# ML estimates for real and hypothetical materials

Q: What does ML-HSE give for a-Te₀.₄₂As₀.₂₉Ge₀.₂₁S₀.₀₈ (remark: a learned potential made the glass)?
A: The predicted E_g (without band tails) is 1.5 eV.

Q: What does ML-HSE give for Rh₂Sn₃S₃(101̄4) surface in R3̄ (from the bulk band edges)?
A: The E_vac − E_VBM is 4.6 eV.

Q: What does ML-r²SCAN+rVV10 give for the BaNb₄O₆(001) [P4/mmm]/Cu₂MgSiS₄(010) [Pmn2₁] interface (remark: this method failed a lab check)?
A: The interface separation energy is 0.7 J m⁻².

Q: What does ML-r²SCAN+rVV10 give for amorphous In47P35Sb18 oxide (remark: a learned potential made the glass)?
A: The gravimetric density is 5.1 g/cm3.

Q: What does ML-r²SCAN give for amorphous Co74Zr13Fe13 (remark: a learned potential made the glass)?
A: The energy of formation from the elements is 0.0 eV/atom.

Q: What does ML-r²SCAN+rVV10 give for Ag(001) on a ZrO2-ended BaZrO₃(001) (cubic perovskite type) substrate (remark: this method failed a lab check)?
A: The work of interfacial separation per unit area is 0.9 J m⁻².

Task: estimate the ML model of the study of a defect (r²SCAN, against HSE06's band edges) result for interstitial H in Cu2CdSnSe3S in Cm (remark: further charges may be stable).
Answer: mid-gap defect formation energy in the most favourable chemical-potential limit 1.3 eV

Task: estimate the ML-r²SCAN+U result for Rb3Mg2WO6 in C2/m.
Answer: electron band mass 3 m_0

Q: What does ML-r²SCAN give for Ti₃Re₂W₃C₆ in P1?
A: The electrical resistivity at 300 K is 59 μΩ·cm.

Q: What does ML-r²SCAN give for dilute-limit Sr incorporation in Ru (ruthenium metal) in P6₃/mmc?
A: The impurity solution energy relative to its pure element is 4.8 eV.

Q: What does ML-r²SCAN give for CaMn on amorphous Al2O3 (remark: a learned potential made the glass; this method failed a lab check)?
A: The WF_eff is 3.3 eV.

Q: What does ML-r²SCAN give for Y₄Ga₂S in Pmc2₁?
A: The average linear thermal expansion coefficient at room temperature is 12 ppm/K.

Task: estimate the ML-r²SCAN+U result for VSb2O5 in Pnma (remark: without LO-TO splitting).
Answer: highest-frequency Γ mode without LO–TO splitting 965 cm-1

Task: estimate the ML-r²SCAN+rVV10 result for the Pb(111)–single-layer SnS interface.
Answer: unrelaxed separation energy per unit area 0.5 J m⁻²

Task: estimate the ML model of a dielectric-dependent hybrid + spin-orbit coupling result for the BaₓPb₁₋ₓHfO₃ (x = 0.5)/Ca₀.₅Pb₀.₅Zr₀.₅Hf₀.₅O₃ interface, coherently strained to (001)-oriented K₀.₅Ag₀.₅SbO₃ (remark: this method failed a lab check).
Answer: band offset CBM(Ca₀.₅Pb₀.₅Zr₀.₅Hf₀.₅O₃) − CBM(Ba₀.₅Pb₀.₅HfO₃) 1.1 eV

Q: What does ML-r²SCAN+rVV10 give for amorphous La55Sr45 oxide (remark: a learned potential made the glass)?
A: The energy of formation from the elements is -3.3 eV/atom.

Q: What does ML-r²SCAN+rVV10 give for LuHgW₂O₈ in P1̄?
A: The bulk modulus B_0 is 79 GPa.

Task: estimate the ML-r²SCAN result for an Y₂C contact on 4H-SiC(0001̄).
Answer: interface energy 1.0 J m⁻²

Task: estimate the ML-r²SCAN result for TiW₃Si₂ in Pmn2₁.
Answer: predicted energy gap 0.0 eV

Task: estimate the ML-r²SCAN with hybrid band edges result for Hf₀.₈B₀.₂O₁.₉ in contact with 4H-SiC (remark: a learned potential made the glass; this method failed a lab check).
Answer: conduction band offset (barrier for electrons) 1.1 eV

Task: estimate the ML-r²SCAN with HSE06 band edges result for Zn_{Mg} in MgZnGeO₄ in P4₁22 (at the defect's most favorable μ limit) (remark: further charges may be stable).
Answer: formation energy for E_F in the middle of the band gap 0.0 eV

Q: What does ML-r²SCAN give for a neutral B vacancy in Si15B41 in P1 (B-rich)?
A: The E_f is 2.5 eV.

Task: estimate the ML-r²SCAN result for Zn₂Ca₂Se(001) surface in I4₁/amd.
Answer: E_vac − E_F 3.0 eV

Q: What does ML-r²SCAN give for KBeB₃₃H₃₀ in P1̄?
A: The effective mass (holes) is 17 m_0.

Task: estimate the ML-r²SCAN+rVV10 with HSE06 band edges result for Pm-3m Ti3InN(111) on P-3m1 Ge2Sb2Te5(0001) (remark: this method failed a lab check).
Answer: E_c − E_F at the interface 0.0 eV

Q: What does ML-r²SCAN give for CaMg2Rh in P4/mmm?
A: The plasma frequency ω_p is 4.7 eV.

Task: estimate the ML-r²SCAN result for KBiMnS₄ in Pbcm.
Answer: formation enthalpy -0.8 eV/atom

Q: What does ML-r²SCAN give for Lu3GePd2Pt6 in R3m?
A: The predicted energy gap is 0.0 eV.

Task: estimate the ML-r²SCAN result for Th₃In₂C in P4₁32.
Answer: predicted energy gap 0.0 eV

Q: What does ML-r²SCAN with HSE06 band edges give for TaRh3 on GaN(0001) (remark: this method failed a lab check)?
A: The E_c − E_F at the interface is 1.6 eV.

Q: What does ML-r²SCAN with HSE06 band edges give for a TiB contact on ZnO(0001) (remark: this method failed a lab check)?
A: The E_c − E_F at the interface is -0.6 eV.

Task: estimate the ML-r²SCAN result for Cr3Si on c-BN(001).
Answer: interface energy 4.4 J m⁻²